Output of a DFT surrogate for known or invented materials:

We ran ML-HSE06 + spin-orbit coupling on the AlAsSb (Sb content 6.25%)/AlGaAs (Al content 50%) heterojunction, pseudomorphic on InP(001) (remark: this method failed a lab check) and found that its conduction-band offset (Al0.5Ga0.5As minus AlAs0.9375Sb0.0625) is 0.09 eV.
We ran ML-HSE06 + spin-orbit coupling on the CdTe/HgCdTe (Hg content 62.5%) heterojunction, pseudomorphic on CdTe(001) (remark: this method failed a lab check) and found that its conduction-band offset (Hg0.625Cd0.375Te minus CdTe) is -0.76 eV.
We ran ML-HSE06 + spin-orbit coupling on In0.125Al0.875N/In0.0625Al0.9375N on Al0.5Ga0.5N(10−10) (remark: this method failed a lab check) and found that its conduction-band offset (In0.0625Al0.9375N minus In0.125Al0.875N) is 0.34 eV.
We ran ML-HSE06 + spin-orbit coupling on the AlGaSb (Al content 25%)/AlGaSb (Al content 68.75%) heterojunction, pseudomorphic on Ge(110) (remark: this method failed a lab check) and found that its conduction-band offset (Al0.6875Ga0.3125Sb minus Al0.25Ga0.75Sb) is -0.07 eV.
We ran ML-HSE06 + spin-orbit coupling on the InAlAs (In content 43.75%)/InAlP (In content 31.25%) heterojunction, pseudomorphic on GaAs(001) (remark: this method failed a lab check) and found that its conduction-band offset (In0.3125Al0.6875P minus In0.4375Al0.5625As) is -0.21 eV.
When GaAs0.75P0.0625Sb0.1875/AlSb on In0.25Al0.75Sb(001) is calculated with ML-HSE06 + spin-orbit coupling (remark: this method failed a lab check), the conduction-band offset (AlSb minus GaAs0.75P0.0625Sb0.1875) is 1.31 eV.
When the In0.625Al0.25Ga0.125As/Al0.625Ga0.375P0.5Sb0.5 heterojunction, pseudomorphic on InP(001) is calculated with ML-HSE06 + spin-orbit coupling (remark: this method failed a lab check), the conduction-band offset (Al0.625Ga0.375P0.5Sb0.5 minus In0.625Al0.25Ga0.125As) is 0.54 eV.
We ran ML-HSE06 + spin-orbit coupling on the GaAsP (P content 12.5%)/Hg0.125Zn0.875Se0.3125Te0.6875 heterojunction, pseudomorphic on AlAs(001) (remark: this method failed a lab check) and found that its conduction-band offset (Hg0.125Zn0.875Se0.3125Te0.6875 minus GaAs0.875P0.125) is 0.29 eV.
When Al0.5625Ga0.4375Sb/Hg0.0625Cd0.9375Se on InAs0.3125P0.6875(110) is calculated with ML-HSE06 + spin-orbit coupling (remark: this method failed a lab check), the conduction-band offset (Hg0.0625Cd0.9375Se minus Al0.5625Ga0.4375Sb) is -1.00 eV.
When the InAsP (P content 6.25%)/InAlP (In content 12.5%) heterojunction, pseudomorphic on GaAs(001) is calculated with ML-HSE06 + spin-orbit coupling (remark: this method failed a lab check), the conduction-band offset (In0.125Al0.875P minus InAs0.9375P0.0625) is 0.46 eV.
When the Ge/SiGe (Ge content 18.75%) heterojunction, pseudomorphic on AlAs(001) is calculated with ML-HSE06 + spin-orbit coupling (remark: this method failed a lab check), the conduction-band offset (Si0.8125Ge0.1875 minus Ge) is -0.54 eV.
We ran ML-HSE06 + spin-orbit coupling on the HgMgTe (Hg content 62.5%)/MgCdTe (Mg content 6.25%) heterojunction, pseudomorphic on CdTe(001) (remark: this method failed a lab check) and found that its conduction-band offset (Mg0.0625Cd0.9375Te minus Hg0.625Mg0.375Te) is 0.48 eV.